According to ML-r²SCAN, the Nb_Ir + Ir_Nb antisite pair in Ir$_{2}$Nb (space group #141) (charge: 0) has a formation energy of a close antisite pair of 1.71 eV.

At the ML-r²SCAN level, the Tl_H + H_Tl antisite pair in TlLiHPO$_{3}$ (space group #5) (charge: 0) shows a formation energy of a close antisite pair of 1.86 eV.

According to ML-r²SCAN, the Zr_Fe + Fe_Zr antisite pair in Fe$_{4}$ZrY (space group #216) (charge: 0) has a formation energy of a close antisite pair of 1.42 eV.

At the ML-r²SCAN level, Bi and Y on each other's sites in Y9Sc3Bi3AuO24 (space group P-1) (charge: 0) shows a formation energy of a close antisite pair of 0.45 eV.

At the ML-r²SCAN level, a pair of Si_Ir and Ir_Si antisite defects in SmIr2Si2 (space group P4/nmm) (charge: 0) shows a formation energy of a close antisite pair of 1.95 eV.

At the ML-r²SCAN level, the Sc_Cu + Cu_Sc antisite pair in Sc$_{5}$Cu$_{2}$ (space group #194) (charge: 0) shows a formation energy of a close antisite pair of 1.73 eV.

At the ML-r²SCAN level, the Ta_Ag + Ag_Ta antisite pair in Ag$_{7}$Ta$_{6}$ (space group #166) (charge: 0) shows a formation energy of a close antisite pair of 0.95 eV.

At the ML-r²SCAN level, Ta and Sr on each other's sites in SrTaN2 (space group P21/m) (charge: 0) shows a formation energy of a close antisite pair of 4.29 eV.

According to ML-r²SCAN+rVV10, the Ga_In + In_Ga antisite pair in ordered In$_{0.875}$Ga$_{0.125}$P (space group #216) (charge: 0) has a formation energy of a close antisite pair of -0.21 eV.

According to ML-r²SCAN, the Ra_Bi + Bi_Ra antisite pair in BiRaO$_{3}$ (space group #12) (charge: 0) has a formation energy of a close antisite pair of 2.13 eV.

At the ML-r²SCAN level, the Si_Zr + Zr_Si antisite pair in ZrSi$_{2}$ (space group #180) (charge: 0) shows a formation energy of a close antisite pair of 3.93 eV.

According to ML-r²SCAN, the Sc_Ni + Ni_Sc antisite pair in CuNi$_{8}$Sc$_{3}$ (space group #160) (charge: 0) has a formation energy of a close antisite pair of 1.54 eV.

According to ML-r²SCAN, the Sn_Si + Si_Sn antisite pair in Sn$_{2}$Si (space group #62) (charge: 0) has a formation energy of a close antisite pair of 0.04 eV.

At the ML-r²SCAN level, the Ga_La + La_Ga antisite pair in Ga$_{7}$Zn$_{5}$La (space group #44) (charge: 0) shows a formation energy of a close antisite pair of 1.30 eV.

At the ML-r²SCAN level, the Sc_Co + Co_Sc antisite pair in Co$_{4}$TiSc (space group #216) (charge: 0) shows a formation energy of a close antisite pair of 1.55 eV.

According to ML-r²SCAN, the Si_Rb + Rb_Si antisite pair in Nb$_{4}$Rb$_{4}$Si$_{12}$S$_{27}$O$_{9}$ (space group #38) (charge: 0) has a formation energy of a close antisite pair of 5.32 eV.

According to ML-r²SCAN+rVV10, Sb and Te on each other's sites in Sb2Te3 (space group P21/m) (charge: 0) has a formation energy of a close antisite pair of 0.83 eV.

According to ML-r²SCAN, Sb and Zn on each other's sites in EuZn3Sb5P4O19 (space group R32, no. 155) (charge: 0) has a formation energy of a close antisite pair of 1.73 eV.

According to ML-r²SCAN, Sn and Ta on each other's sites in Ta5Sn4 (space group P41212) (charge: 0) has a formation energy of a close antisite pair of 2.07 eV.

At the ML-r²SCAN+rVV10 level, the Mn_S + S_Mn antisite pair in MnS$_{2}$ (space group #61) (charge: 0) shows a formation energy of a close antisite pair of 3.65 eV.

At the ML-r²SCAN level, the Mg_Zr + Zr_Mg antisite pair in Pt$_{4}$Sc$_{3}$Zr$_{3}$Mg$_{15}$ (space group #12) (charge: 0) shows a formation energy of a close antisite pair of 0.35 eV.

According to ML-r²SCAN, the C_H + H_C antisite pair in C$_{12}$H$_{16}$O$_{2}$ (space group #14) (charge: 0) has a formation energy of a close antisite pair of 1.34 eV.

According to ML-r²SCAN, the Au_Ca + Ca_Au antisite pair in Au$_{4}$Pd$_{2}$Ca (space group #139) (charge: 0) has a formation energy of a close antisite pair of 1.77 eV.

At the ML-r²SCAN level, the Pd_Mg + Mg_Pd antisite pair in Mg$_{2}$Pd$_{17}$ (space group #166) (charge: 0) shows a formation energy of a close antisite pair of 0.32 eV.

According to ML-r²SCAN, the Mo_Y + Y_Mo antisite pair in MoZn$_{2}$YO$_{6}$ (space group #86) (charge: 0) has a formation energy of a close antisite pair of 1.71 eV.

At the ML-r²SCAN level, the B_C + C_B antisite pair in B$_{4}$C (space group #166) (charge: 0) shows a formation energy of a close antisite pair of -0.12 eV.

According to ML-r²SCAN, Co and Si on each other's sites in CoSi2 (space group Fm-3m) (charge: 0) has a formation energy of a close antisite pair of 2.57 eV.

According to ML-r²SCAN, Al and Si on each other's sites in Al6Cu4Si3Ni8Sn3 (space group Cm) (charge: 0) has a formation energy of a close antisite pair of -0.08 eV.

At the ML-r²SCAN level, the Ti_B + B_Ti antisite pair in Ti$_{6}$BTe$_{2}$ (space group #160) (charge: 0) shows a formation energy of a close antisite pair of 3.07 eV.

According to ML-r²SCAN, Fe and Ge on each other's sites in CaFe2Ge2 (space group I4/mmm) (charge: 0) has a formation energy of a close antisite pair of 2.26 eV.

At the ML-r²SCAN level, the Mg_Sb + Sb_Mg antisite pair in Mg$_{6}$Sb (space group #166) (charge: 0) shows a formation energy of a close antisite pair of 0.97 eV.

At the ML-r²SCAN level, the Ni_As + As_Ni antisite pair in SiNi$_{2}$As (space group #100) (charge: 0) shows a formation energy of a close antisite pair of 2.46 eV.